Machine-learning estimates, not calculations

## film of NbIr₃ (110) on hexagonal YSi₂ (101̄1)
estimated r2SCAN+rVV10 results
ideal work of separation (W_sep): 4.29 J/m2

## film of Mo₃Al₂C (100) on Cu₁₅Si₄ (100)
estimated r2SCAN+rVV10 results
ideal work of separation (W_sep): 3.67 J/m2

## film of FeAl₆ (001) on TiO₂ (100) [P4₂/mnm]
estimated r2SCAN+rVV10 results
remark: this method failed a lab check: work of separation
ideal work of separation (W_sep): 1.35 J/m2

## film of TiSe (101̄0) on Nb₃Al₂C (100)
estimated r2SCAN+rVV10 results
ideal work of separation (W_sep): 2.47 J/m2

## film of SnO₂ (101) on PdF₄ (110)
estimated r2SCAN+rVV10 results
ideal work of separation (W_sep): 1.1 J/m2

## film of RuAl (100) on AlSb (110)
estimated r2SCAN+rVV10 results
remark: this method failed a lab check: work of separation
ideal work of separation (W_sep): 3.84 J/m2

## Hf (0001)/PtSi (011) interface
estimated r2SCAN+rVV10 results
remark: this method has passed no lab check, and failed one on pairs that react
separation work: 3.8 J/m2

## P-6m2 MoP(10-11) on P21/c As2S3(010)
estimated r2SCAN+rVV10 results
remark: this method failed a lab check: work of separation
ideal work of separation (W_sep): 1.24 J/m2

## film of Ni₃Ge (100) on NaF (100)
estimated r2SCAN+rVV10 results
remark: this method failed a lab check: work of separation
ideal work of separation (W_sep): 0.52 J/m2

## film of FePt (101) on CoAl (100)
estimated r2SCAN+rVV10 results
ideal work of separation (W_sep): 4.44 J/m2

## film of ZrAl₃ (001) on Au (111)
estimated r2SCAN+rVV10 results
ideal work of separation (W_sep): 2.93 J/m2

## film of Cd (101̄1) on Mg (101̄0)
estimated r2SCAN+rVV10 results
ideal work of separation (W_sep): 1.35 J/m2

## film of TaON (100) on CdF₂ (110)
estimated r2SCAN+rVV10 results
ideal work of separation (W_sep): 1.36 J/m2

## film of TaS₂ (0001) on TiO₂ (110) [P4₂/mnm]
estimated r2SCAN+rVV10 results
remark: this method failed a lab check: work of separation
ideal work of separation (W_sep): 0.29 J/m2

## CuPd (110)/MoN (0001) interface
estimated r2SCAN+rVV10 results
remark: this method has passed no lab check, and failed one on pairs that react
separation work: 2.64 J/m2

## film of ScNi₂ (111) on VB₂ (101̄2)
estimated r2SCAN+rVV10 results
ideal work of separation (W_sep): 4.43 J/m2

## film of TiSe₂ (0001) on Ca (100)
estimated r2SCAN+rVV10 results
ideal work of separation (W_sep): 1.99 J/m2

## Fd-3m SrPd2(111) on R-3c Ga2O3(0001)
estimated r2SCAN+rVV10 results
remark: this method failed a lab check: work of separation
ideal work of separation (W_sep): 1.81 J/m2

## Fm-3m Au(100) on Pm-3m CsAu(110)
estimated r2SCAN+rVV10 results
remark: this method failed a lab check: work of separation
ideal work of separation (W_sep): 1.22 J/m2

## film of TaO₂ (100) on hexagonal Si₃N₄ (0001)
estimated r2SCAN+rVV10 results
remark: this method failed a lab check: work of separation
ideal work of separation (W_sep): 2.43 J/m2

## film of BaS (100) on NaI (100)
estimated r2SCAN+rVV10 results
ideal work of separation (W_sep): 0.55 J/m2

## film of PtSn (101̄0) on ThP (100)
estimated r2SCAN+rVV10 results
ideal work of separation (W_sep): 1.61 J/m2

## film of Mo₃Si (111) on K₂S (111)
estimated r2SCAN+rVV10 results
remark: this method failed a lab check: work of separation
ideal work of separation (W_sep): 0.95 J/m2

## film of Ti₂N (110) on RbDyO₂ (0001)
estimated r2SCAN+rVV10 results
remark: this method failed a lab check: work of separation
ideal work of separation (W_sep): 0.44 J/m2

## film of LaH₂ (111) on BaNbO₃ (100)
estimated r2SCAN+rVV10 results
ideal work of separation (W_sep): 1.5 J/m2

## film of β-Co (111) on Si (111)
estimated r2SCAN+rVV10 results
remark: this method failed a lab check: work of separation
ideal work of separation (W_sep): 3.48 J/m2

## film of LiZnP (110) on SrTiO₃ (110)
estimated r2SCAN+rVV10 results
ideal work of separation (W_sep): 1.36 J/m2

## film of TmIn₃ (110) on KZnF₃ (110)
estimated r2SCAN+rVV10 results
remark: this method failed a lab check: work of separation
ideal work of separation (W_sep): 1.31 J/m2

## film of Al (110) on MgSb₂O₆ (101)
estimated r2SCAN+rVV10 results
remark: this method failed a lab check: work of separation
ideal work of separation (W_sep): 2.87 J/m2

## Pm-3m SrMg(100) on P4/nmm ThOS(001)
estimated r2SCAN+rVV10 results
remark: this method failed a lab check: work of separation
ideal work of separation (W_sep): 1.02 J/m2

## Fm-3m Cu(100) on Pna21 BiInO3(110)
estimated r2SCAN+rVV10 results
remark: this method failed a lab check: work of separation
ideal work of separation (W_sep): 0.9 J/m2

## Ir (001)/Al₂SiO₅ (001) interface
estimated r2SCAN+rVV10 results
remark: this method failed a lab check: a work of adhesion's change between two substrates
separation work: 1.28 J/m2